Values estimated by a neural network for possibly hypothetical materials

[ML-r2SCAN+rVV10 with HSE06 band edges] film of NbSb₂ (201̄) on AlGaN₂ (100) [wurtzite (11-20)] (remark: this method failed a lab check): barrier height ΦBn = 1.87 eV
[ML-r2SCAN+rVV10 with HSE06 band edges] P63/mmc PtSb(10-11) on F-43m InAs(111)A (remark: this method failed a lab check): barrier height ΦBn = -0.16 eV
[ML-r2SCAN+rVV10 with HSE06 band edges] Pmmn Ag3Sn(100) on Pmc21 AlGaN2(110) [wurtzite (10-10)], fit 2 (remark: this method failed a lab check): barrier height ΦBn = 2.00 eV
[ML-r2SCAN+rVV10 with HSE06 band edges] P63/mmc Ti(0001) on C2/c SrGa4O7(100) (remark: this method failed a lab check): barrier height ΦBn = 0.24 eV
[ML-r2SCAN+rVV10 with HSE06 band edges] film of WSi₂ (110) on HfSe₃ (101), fit 3 (remark: this method failed a lab check): barrier height ΦBn = 0.67 eV
[ML-r2SCAN+rVV10 with HSE06 band edges] film of TiAl₃ (001) on KO (010) (remark: this method failed a lab check): barrier height ΦBn = 1.71 eV
[ML-r2SCAN+rVV10 with HSE06 band edges] film of Na (100) on Li₂O (111) (remark: this method failed a lab check): barrier height ΦBn = 3.08 eV
[ML-r2SCAN+rVV10 with HSE06 band edges] film of TbMg (111) on WSe₂ (0001) (remark: this method failed a lab check; 4f levels left out): barrier height ΦBn = 0.46 eV